Calculated results with some random noise added

[approximate HSE06 hybrid DFT] c-Si, Pt–Li complex (Pt_Si–Li_i): (+1/0) CTL above the VBM = 0.41 eV
[approximate HSE06 hybrid DFT] wurtzite AlN, Li–vacancy complex (LiAl–VN): (+2/+1) CTL above the VBM = 0.12 eV
[approximate HSE06 hybrid DFT] theta-Al2O3 in C2/m, Ga–vacancy complex (GaAl–VO) (remark: Ga_Al–v_O(+2) has rearranged away from the named sites): (+2/0) CTL above the VBM = 2.59 eV
[approximate HSE06 hybrid DFT] InGaZnO4 in P2/m, Sn on In's site next to interstitial F, an ordered alloy (remark: Sn_In–F_i(+2) can rearrange into a lower defect; Sn_In–F_i(+1) is lower with its parts further apart; the host may rearrange around Sn_In–F_i(+1); Sn_In–F_i can rearrange into a lower defect): (+2/+1) CTL above the VBM = -0.36 eV
[approximate HSE06 hybrid DFT] Si2N2O in Cmc21, vacancy of Si next to interstitial H (remark: the host may rearrange around v_Si–H_i(+1); the host may rearrange around v_Si–H_i(-1)): (+1/-1) CTL above the VBM = 2.19 eV
[approximate HSE06 hybrid DFT] beta-Ga2O3, Hf–Zn complex (HfGa–ZnGa): (+1/0) CTL above the VBM = 0.63 eV
[approximate HSE06 hybrid DFT] monoclinic HfO2 in P21/c, Ca–S complex (CaHf–SO) (remark: the host may rearrange around Ca_Hf–S_O(+6); Ca_Hf–S_O(+6) may not be converged; Ca_Hf–S_O(+4) may not be converged): (+6/+4) CTL above the VBM = 0.54 eV
[approximate HSE06 hybrid DFT] zinc blende Si0.5Ge0.5, P–O complex (P_Ge–O_i), an ordered alloy: (+1/-1) CTL above the VBM = 1.13 eV
[approximate HSE06 hybrid DFT] HfZrO4 in Pc, Sr on Hf's site next to a vacancy of O, an ordered alloy: (-1/-2) CTL above the VBM = 4.46 eV
[approximate HSE06 hybrid DFT] 4H-SiC, Sc–H complex (Sc_Si–H_i): (0/-2) CTL above the VBM = 2.64 eV
[approximate HSE06 hybrid DFT] cubic In2O3, Zn–vacancy complex (ZnIn–VIn) (remark: the host may rearrange around Zn_In–v_In(+1); the host may rearrange around Zn_In–v_In(0)): (+1/0) CTL above the VBM = 0.5 eV
[approximate HSE06 hybrid DFT] c-BN, Be–vacancy complex (BeB–VN) (remark: Be_B–v_N(-2) has rearranged away from the named sites): (-1/-2) CTL above the VBM = 5.29 eV
[approximate HSE06 hybrid DFT] zircon-type HfSiO4, Al–B complex (AlSi–BSi) (remark: Al_Si–B_Si can rearrange into a lower defect): (-1/-2) CTL above the VBM = 1 eV
[approximate HSE06 hybrid DFT] zinc blende GaAs in F-43m, H at an interstitial site (H_i): (+1/-1) CTL above the VBM = 1.52 eV
[approximate HSE06 hybrid DFT] wurtzite GaN in P63mc, Li–Sn complex (LiGa–SnGa): (0/-1) CTL above the VBM = 0.13 eV
[approximate HSE06 hybrid DFT] cubic C in Fd-3m, vacancy–H complex (v_C–H_i): (0/-1) CTL above the VBM = 2.14 eV